Rough figures, taken from calculations and perturbed at random.

Approximate DFT (r2SCAN) unrelaxed work of separation for the HfO2–crystalline NbTiC2 interface, interfacial oxygen 4.5 nm⁻² (remark: a learned potential made the glass): 3.2 J m-2.
At the approximate hybrid DFT (HSE06) level, the migration barrier for 3D diffusion for the Sn–vacancy pair moving on the Ti sublattice in anatase TiO2 (q=-4) (remark: The r2SCAN search in 96 sites also met a path whose top is at only about 2.1 eV) is about 2.08 eV.
Going by approximate PBE0, the association energy for Al_Hf (q = -1) + W_Hf (q = 0) → (Al_Hf-W_Hf) (q = -1) (isolated defects minus complex) for W replacing Hf paired with Al replacing Hf (W_Hf–Al_Hf) in ordered Hf0.5Zr0.5O2 (Pc, ordered alloy) should be about 0.29 eV.
Entry for the Ag–vacancy pair moving on the Ni sublattice in fluorite-type NiSi2 (remark: In r2SCAN the search met a form with two or more host atoms on other elements' sites, 3.2 eV under the path's top): approximate DFT (r2SCAN) highest saddle-point energy for solute jumps = about 3.5 eV.
Question: For migration of the Ta interstitial in zinc-blende BAs (q=+1), what is the migration barrier for 3D diffusion in approximate DFT (r2SCAN)? Answer: 3.2 eV.
